compound & symmetry & method & effective mass of electrons [m0] \\
\hline
NaSi2O3N & P6322, no. 182 & ML-r²SCAN & 0.48 \\
Li3Sr10Na2Si5N15 & P21, no. 4 & ML-r²SCAN & 0.54 \\
C12H14FNO2S & P-1 & ML-r2SCAN+rVV10 & 6.9 \\
Mn2LiRbF6 & R3, no. 146 & ML-r2SCAN+U & 0.55 \\